Estimates for ideal, clean interfaces

surrogate r2SCAN+rVV10 gives R-3m Ba2NF(0001) on Pnma SnSe(100) an ideal work of separation (W_sep) of 0.45 J/m2.

surrogate r2SCAN+rVV10 predicts that tetragonal InGaSb2(100) [zincblende (110)]/rhombohedral KErTe2(10-14) has an ideal work of separation (W_sep) of 0.48 J/m2.

surrogate r2SCAN+rVV10 gives orthorhombic ZrPtGe(001)/trigonal NiTe2(0001) an ideal work of separation (W_sep) of 1.68 J/m2.

surrogate r2SCAN+rVV10 gives tetragonal CoPt(100)/orthorhombic InOF(100) (remark: this method failed a lab check: work of separation) an ideal work of separation (W_sep) of 1.61 J/m2.

surrogate r2SCAN+rVV10 predicts that cubic VN(100)/rhombohedral Pt3Te4(0001) has an ideal work of separation (W_sep) of 0.84 J/m2.

surrogate r2SCAN+rVV10 predicts that cubic VH2(111)/hexagonal Tc(10-11) has an ideal work of separation (W_sep) of 4.34 J/m2.

surrogate r2SCAN+rVV10 gives the Re(0001)/BeO(10−10) (wurtzite type) interface (remark: this method failed a lab check: a work of adhesion's change between two substrates) a separation work of 0.89 J/m2.

surrogate r2SCAN+rVV10 gives cubic HfC(100)/scheelite-type SrZnF4(001) (remark: this method failed a lab check: work of separation) an ideal work of separation (W_sep) of 1.45 J/m2.

surrogate r2SCAN+rVV10 gives Pm-3m Ni3Ge(111) on P-62m TaN(10-10) an ideal work of separation (W_sep) of 3.75 J/m2.

surrogate r2SCAN+rVV10 gives P-3m1 Ta2C(01-11) on P63/mmc Zr(10-11) an ideal work of separation (W_sep) of 4.48 J/m2.

surrogate r2SCAN+rVV10 gives I4/mmm In(001) on Pm-3m ZrRu(111) an ideal work of separation (W_sep) of 3.5 J/m2.

surrogate r2SCAN+rVV10 gives P42/n Zr3Si(100) on Pnma IrGe(011) an ideal work of separation (W_sep) of 4.14 J/m2.